Machine-learning estimates, not calculations

When P63/mmc Ti2InN(10-10) on P42/mnm SnO2(110) is calculated with ML-predicted r²SCAN+rVV10 (remark: this method failed a lab check: work of separation), the interfacial work of separation is 2.08 J m-2. When ditantalum boride (211) grown on tungsten diphosphide (010) is calculated with ML-predicted r²SCAN+rVV10, the interfacial work of separation is 3.06 J m-2. When barium metasilicate (001) grown on AlInP<sub>2</sub>(001) [zincblende (100)] is calculated with ML-predicted r²SCAN+rVV10, the interfacial work of separation is 0.92 J m-2. We ran ML-predicted r²SCAN+rVV10 on Pnma Pt3Ge2(100) on Fm-3m NiSi2(111) and found that its interfacial work of separation is 3.28 J m-2.